Hf2CuAs4 (space group P-4m2, tetragonal) / ML-r2SCAN / stiffness coefficient c13: 80 GPa